Machine-learning estimates.

We ran ML-r²SCAN+rVV10 with HSE06 band edges on the cubic CdS(110)/hexagonal CdSe(10-10) heterointerface, coincidence cell 4 and found that its barrier height for holes going from CdS to CdSe is -0.4 eV.
When I4/mmm CaO2(001) on P42/mnm GeO2(100) is calculated with ML-r²SCAN+rVV10 with HSE06 band edges, the barrier height for holes going from CaO2 to GeO2 is 3.0 eV.
We ran ML-r²SCAN+rVV10 with HSE06 band edges on the CaSe(100)/AlGaN2(010) [wurtzite (10-10)] heterointerface and found that its barrier height for holes going from CaSe to AlGaN2 is 0.9 eV.
We ran ML-r²SCAN+rVV10 with HSE06 band edges on the SrTe(100)/MgPdF6(0001) heterointerface and found that its barrier height for holes going from SrTe to MgPdF6 is 3.5 eV.
When Pn-3m SiC2N4(100) on Pnma YAlO3(110), fit 2 is calculated with ML-r²SCAN+rVV10 with HSE06 band edges, the barrier height for holes going from SiC2N4 to YAlO3 is 0.7 eV.
When the CaAl4O7(110)/Y3GaO6(110) heterointerface is calculated with ML-r²SCAN+rVV10 with HSE06 band edges, the barrier height for holes going from CaAl4O7 to Y3GaO6 is -0.2 eV.
When the KErTe2(0001)/Ho2O3(110) heterointerface is calculated with ML-r²SCAN+rVV10 with HSE06 band edges (remark: 4f levels left out), the barrier height for holes going from KErTe2 to Ho2O3 is 2.9 eV.
We ran ML-r²SCAN+rVV10 with HSE06 band edges on the PbS(100)/ScNiBi(100) heterointerface and found that its barrier height for holes going from PbS to ScNiBi is -1.0 eV.
When Fm-3m RbBr(100) on Pnma Sr2Ge(100) is calculated with ML-r²SCAN+rVV10 with HSE06 band edges, the barrier height for holes going from RbBr to Sr2Ge is -4.7 eV.
When the Mg3Nb6O11(11-20)/cubic CdS(100) heterointerface is calculated with ML-r²SCAN+rVV10 with HSE06 band edges, the barrier height for holes going from Mg3Nb6O11 to CdS is 1.6 eV.
When the Gd3NbO7(100)/SrH2(011) heterointerface is calculated with ML-r²SCAN+rVV10 with HSE06 band edges (remark: 4f levels left out), the barrier height for holes going from Gd3NbO7 to SrH2 is -1.4 eV.
We ran ML-r²SCAN+rVV10 with HSE06 band edges on the Li3N(10-10)/WS2(0001) heterointerface and found that its barrier height for holes going from Li3N to WS2 is 0.7 eV.